Estimates for ideal, clean interfaces

| Compound | Functional | Remark | Result |
|---|---|---|---|
| hexagonal ZrB2(0001)/cubic LaSe(100) | surrogate r²SCAN+rVV10 | - | separation work 2.7 J/m² |
| TiN(001) on an In2O3(11−20) (corundum type) substrate | surrogate r²SCAN+rVV10 | this method failed a lab check: a work of adhesion's change between two substrates | ideal work of separation (W_sep) 1.9 J/m² |
| monoclinic Ta6S(001)/monoclinic NdNbO4(010) | surrogate r²SCAN+rVV10 | this method failed a lab check: work of separation | separation work 1.9 J/m² |
| hexagonal CuAlO2(10-10)/tetragonal BaMoO4(001) | surrogate r²SCAN+rVV10 | - | separation work 0.6 J/m² |
| tetragonal Ta2Ni(110)/rhombohedral BaSnF6(11-20) | surrogate r²SCAN+rVV10 | this method failed a lab check: work of separation | separation work 3 J/m² |
| cubic MgAu(100)/orthorhombic Ga(111) | surrogate r²SCAN+rVV10 | - | separation work 1.8 J/m² |
| cubic Co(111)/rhombohedral RbPrSe2(10-11) | surrogate r²SCAN+rVV10 | this method failed a lab check: work of separation | separation work 1 J/m² |
| Cmcm ScGe2(001) on P-3m1 CaZn2P2(10-11) | surrogate r²SCAN+rVV10 | this method failed a lab check: work of separation | separation work 1.3 J/m² |